Estimates, from a fitted model

# ML-estimated melting point [K]; ML-estimated formation enthalpy [eV per atom]; ML-estimated coefficient of linear thermal expansion [10⁻⁶/K]
Cu₀.₉₆Fe₀.₀₄O: 1300, -0.81, 9.4
orthorhombic GaRe [Pnma, #62]: 1900, -0.12, 8.5
monoclinic KBa₂Br₅ [P2₁/c, #14]: 980, -2.45, 34.7
ZrW₃O₈: 2000, -2.46, 5.2
Ta3Pt2: 2500, -0.52, 7.3
SrAuAl3: 1400, -0.52, 14.9
orthorhombic CsPb₀.₈₄Sn₀.₁₆I₃ [Pnma, #62]: 770, -1.06, 32.2
KPbF₃: 880, -2.57, 21.6
ZrSe: 2200, -1.45, 10.1
CaSe₅: 720, -0.68, 19.3
CNNaTe: 580, -0.12, 28.4
BAu₃O₆: 1100, -0.66, 9.3
Cs3SmBeCl8: 940, -2.34, 33.4
Tb26In9Ir8: 1400, -0.68, 11.7
MnGa₂: 1100, -0.19, 16.8
CeSnPd₅: 1600, -0.72, 13.6